A fitted model's guesses for materials that may not exist.

* SnP₂O₇ (P1, no. 1): ML-r2SCAN meta-GGA predicted band gap 4.75 eV
* a-(TiO₂)₀.₅₃(BaO)₀.₄₇: ML-r2SCAN+rVV10 (remark: a learned potential made the glass) formation energy -3.36 eV/atom
* amorphous Fe37Co28B35: ML-r2SCAN meta-GGA (remark: a learned potential made the glass) formation energy -0.04 eV/atom
* a-Ge₈P₁₃Se₇₉ (at.%): ML-r2SCAN+rVV10 (remark: a learned potential made the glass) Young's modulus 13.4 GPa